- RbK(OH)Br [P21/m, No. 11]: ML-r2SCAN+rVV10 Young's modulus 20.7 GPa
- AgCrSnSe2S2 [Imm2, No. 44]: ML-r2SCAN Young's modulus 73 GPa
- LiCuZrSe3 [P21/m, No. 11]: ML-r2SCAN Young's modulus 50 GPa
- ZrSn2O4 [P21/c, No. 14]: ML-r2SCAN+rVV10 Young's modulus 75 GPa
- C3H8AgN5O2 [P21, No. 4]: ML-r2SCAN+rVV10 Young's modulus 20.7 GPa
- Ti6Ni4GaC6As [Pmm2]: ML-r2SCAN Young's modulus 308 GPa
- Na2MgSnSe4 [P-6c2, No. 188]: ML-r2SCAN+rVV10 Young's modulus 40.9 GPa
- CaNiS2 [Cmc21, No. 36]: ML-r2SCAN+rVV10 Young's modulus 70 GPa
- Zr2Ta2Ge3CO13 [R-3m, No. 166]: ML-r2SCAN Young's modulus 296 GPa
- NaPb3Te4 [Cmmm, No. 65]: ML-r2SCAN Young's modulus 44.8 GPa
- Zr14Nb7C9 [I4mm, No. 107]: ML-r2SCAN Young's modulus 228 GPa
- K3Ge3BSe7S3 [P3m1, No. 156]: ML-r2SCAN+rVV10 Young's modulus 21.7 GPa